Machine-learning estimates for known or invented materials (not calculations).

Calculations on the cubic BP (110)/tetragonal Cs2HgO2 (001) interface with ML-r2SCAN+rVV10 yield a shortest nearest-neighbour distance across the interface of 3.59 angstrom.
Calculations on the tetragonal TaRu (101)/tetragonal TmOI (001) interface with ML-r2SCAN+rVV10 yield a shortest nearest-neighbour distance across the interface of 2.92 angstrom.
Calculations on the cubic Ta (110)/monoclinic Ga2Se3 (010) interface with ML-r2SCAN+rVV10 yield a shortest nearest-neighbour distance across the interface of 2.57 angstrom.
With ML-r2SCAN+rVV10, we obtain for the cubic Nb (100)/tetragonal NbAs (001) interface, coincidence cell 2 a shortest nearest-neighbour distance across the interface of 2.67 angstrom.
Calculations on Im-3m Cr(100) on P63mc ZnO(0001)B, fit 2 with ML-r2SCAN+rVV10 yield a shortest nearest-neighbour distance across the interface of 1.92 angstrom.
With ML-r2SCAN+rVV10, we obtain for the tetragonal TiAl3 (112)/tetragonal TiGa3 (101) interface a shortest nearest-neighbour distance across the interface of 2.53 angstrom.
Calculations on the hexagonal Co (0001)/orthorhombic AlGaN2 (100) [wurtzite (11-20)] interface with ML-r2SCAN+rVV10 yield a shortest nearest-neighbour distance across the interface of 2.02 angstrom.
With ML-r2SCAN+rVV10, we obtain for Fm-3m BaO(100) on Fm-3m Cu(111) a shortest nearest-neighbour distance across the interface of 2.16 angstrom.
Calculations on the cubic Cr (110)/orthorhombic Te2SO7 (110) interface with ML-r2SCAN+rVV10 yield a shortest nearest-neighbour distance across the interface of 1.93 angstrom.
Calculations on the tetragonal CaHI (001)/cubic ScPdSb (110) interface, coincidence cell 2 with ML-r2SCAN+rVV10 yield a shortest nearest-neighbour distance across the interface of 3.01 angstrom.
With ML-r2SCAN+rVV10, we obtain for the tetragonal HgI2 (001)/orthorhombic InGaN2 (010) [wurtzite (10-10)] interface a shortest nearest-neighbour distance across the interface of 2.63 angstrom.
With ML-r2SCAN+rVV10, we obtain for the cubic NaF (100)/cubic InP (111)B interface a shortest nearest-neighbour distance across the interface of 2.27 angstrom.
Calculations on the tetragonal HgCdTe2 (100) [zincblende (110)]/monoclinic ZrTe3 (001) interface with ML-r2SCAN+rVV10 yield a shortest nearest-neighbour distance across the interface of 3.63 angstrom.
Calculations on the cubic ZnSe (110)/trigonal BeF2 (01-11) interface, coincidence cell 2 with ML-r2SCAN+rVV10 yield a shortest nearest-neighbour distance across the interface of 2.02 angstrom.
With ML-r2SCAN+rVV10, we obtain for the tetragonal MgSb2O6 (101)/monoclinic BiVO4 (110) interface a shortest nearest-neighbour distance across the interface of 1.99 angstrom.
Calculations on Fm-3m CoSi2(110) on I4/mmm Ba3In2O6(001) with ML-r2SCAN+rVV10 yield a shortest nearest-neighbour distance across the interface of 1.68 angstrom.
With ML-r2SCAN+rVV10, we obtain for the cubic ZnSe (111)B/cubic YPt2 (111) interface a shortest nearest-neighbour distance across the interface of 2.45 angstrom.
Calculations on F-43m CuI(110) on P63/mmc Cr2AlC(0001) with ML-r2SCAN+rVV10 yield a shortest nearest-neighbour distance across the interface of 2.46 angstrom.
Calculations on P63/mmc Hf(0001) on P21/m HfSe3(001) with ML-r2SCAN+rVV10 yield a shortest nearest-neighbour distance across the interface of 2.60 angstrom.
With ML-r2SCAN+rVV10, we obtain for the hexagonal ZnS (10-10) [4H polytype]/cubic LaRu2 (111) interface a shortest nearest-neighbour distance across the interface of 2.36 angstrom.
Calculations on the tetragonal Ba3In2O6 (001)/cubic ScF3 (110) interface with ML-r2SCAN+rVV10 yield a shortest nearest-neighbour distance across the interface of 2.01 angstrom.
Calculations on the cubic Nb3Au (100)/rhombohedral Ga2O3 (01-12) interface with ML-r2SCAN+rVV10 yield a shortest nearest-neighbour distance across the interface of 2.03 angstrom.
Calculations on the cubic Na (110)/monoclinic CaGa4O7 (100) interface with ML-r2SCAN+rVV10 yield a shortest nearest-neighbour distance across the interface of 2.22 angstrom.
Calculations on the cubic TlCl (110)/orthorhombic BeAl2O4 (101) interface with ML-r2SCAN+rVV10 yield a shortest nearest-neighbour distance across the interface of 2.19 angstrom.